ML-HSE06 predicts that F₂O₁₂Sr₃Ta₄ in R3̄m has a predicted min. direct gap (incl. SOC) of 4.98 eV.

ML-r²SCAN+rVV10 gives C₁₆H₂₄MgN₂O₈ in P1̄ a predicted min. direct gap (incl. SOC) of 3.51 eV.

ML-r²SCAN+rVV10 predicts that Cd₃I₂Si in Fddd has a predicted min. direct gap (incl. SOC) of 1.08 eV.

ML-r²SCAN gives TlAlO3 in Pnma a predicted min. direct gap (incl. SOC) of 1.31 eV.

ML-HSE06 predicts that BaAg2GeTeO3 in R-3m has a predicted min. direct gap (incl. SOC) of 1.34 eV.

ML-GW (G₀W₀@r²SCAN) predicts that tin ditelluride in R3̄m has a predicted min. direct gap (incl. SOC) of 0.96 eV.

ML-r²SCAN predicts that BaCl₂O₃TeZn in Pnma has a predicted min. direct gap (incl. SOC) of 4.36 eV.

ML-HSE06 gives HfLa₂N₂Se₂ in I4/mmm a predicted min. direct gap (incl. SOC) of 1.57 eV.

ML-HSE06 predicts that Ag₂CdS₃Sn₆Te₅ in R3m has a predicted min. direct gap (incl. SOC) of 0.78 eV.

ML-r²SCAN+rVV10 predicts that Fr2AgHgBiAs4 in P-1 has a predicted min. direct gap (incl. SOC) of 0.98 eV.

ML-GW (G₀W₀@r²SCAN) gives In₄P₄SZn in R3m a predicted min. direct gap (incl. SOC) of 1.43 eV.

ML-r²SCAN+rVV10 gives Sr3La2YAg3S9 in C2 a predicted min. direct gap (incl. SOC) of 1.84 eV.